Estimates for ideal, clean interfaces

surrogate r2SCAN+rVV10 run on Pm-3m Ni3Si(111) on Fd-3m SrPd2(111) finished: work of separation = 2.35 J/m²